ML-r2SCAN predicts that Li2Gd3Bi3TeO13 (Cm) has a hole effective mass of 2.41 m_0.